Surrogate-model predictions

V(110) deposited on V₂C(110) / ML-predicted r2SCAN+rVV10 (remark: this method has passed no lab check, and failed one on pairs that react) / W_sep 5 J/m^2
Fm-3m CaO(100) on P212121 Rb2S5(001) / ML-predicted r2SCAN+rVV10 / W_sep 0.4 J/m^2